crystal, space group, functional, remark, E_g^dir − E_g (DD-r2SCANH) [eV]
Be3Se2S, Immm, ML-DD-r2SCANH with spin-orbit coupling, -, 0.074
Au2InGaO4, No. 12, ML-DD-r2SCANH with spin-orbit coupling, -, 0.772
Ag2SnSeS2, No. 36, ML-DD-r2SCANH with spin-orbit coupling, -, 0.006
Cd2Ga2Te5, No. 5, ML-DD-r2SCANH with spin-orbit coupling, -, 0.001
Ag2GeSeS2, No. 36, ML-DD-r2SCANH with spin-orbit coupling, -, 0.025
InF3, No. 167, ML-DD-r2SCANH, -, 0.001
TlRbHfO3, No. 11, ML-DD-r2SCANH with spin-orbit coupling, -, 0.067
Cs3AgHf2O6, No. 11, ML-DD-r2SCANH with spin-orbit coupling, -, 0.046
KErMo2O8, No. 1, ML-DD-r2SCANH with spin-orbit coupling, 4f levels left out, 0.038
HgY2S4, No. 12, ML-DD-r2SCANH with spin-orbit coupling, -, 0.117
Lu2Bi2O7, P21, ML-DD-r2SCANH with spin-orbit coupling, -, 0.042
GaF3, No. 227, ML-DD-r2SCANH, -, 0.008
CuGa3O6, P21/m, ML-DD-r2SCANH with spin-orbit coupling, -, 0.065
TbBe3H9, No. 1, ML-DD-r2SCANH with spin-orbit coupling, 4f levels left out, 0.265
Sr3SiO5, I4/mcm, ML-DD-r2SCANH, -, 0.003
Na2PdS2, No. 36, ML-DD-r2SCANH with spin-orbit coupling, -, 0.552
SrSbS2F, No. 29, ML-DD-r2SCANH with spin-orbit coupling, -, 0.008
CaRh2S4, No. 227, ML-DD-r2SCANH with spin-orbit coupling, -, 0.046
CsAgH3, No. 139, ML-DD-r2SCANH with spin-orbit coupling, -, 0.069
HgGeF6, No. 148, ML-DD-r2SCANH with spin-orbit coupling, -, 0.105
RbDyS2, R-3m, ML-DD-r2SCANH, 4f levels left out, 0.812
MgZn2S3, No. 9, ML-DD-r2SCANH with spin-orbit coupling, -, 0.000
MgVHgBi2HO8, No. 10, ML-DD-r2SCANH, -, 0.074
GaIn2P3, No. 9, ML-DD-r2SCANH with spin-orbit coupling, -, 0.000
Na2GeAs2, No. 72, ML-DD-r2SCANH with spin-orbit coupling, -, 0.328
CaIn2SnO6, R3, ML-DD-r2SCANH with spin-orbit coupling, -, 0.078
Be2HgZn2Se5, No. 119, ML-DD-r2SCANH with spin-orbit coupling, -, 0.000
Cd2Ti3O8, No. 12, ML-DD-r2SCANH with spin-orbit coupling, -, 0.155
Ba2HgP2, No. 36, ML-DD-r2SCANH with spin-orbit coupling, -, 0.006
Pb3O5, No. 64, ML-DD-r2SCANH with spin-orbit coupling, -, 0.070
MnSe2O5, Pbcn, ML-DD-r2SCANH with spin-orbit coupling, -, 0.025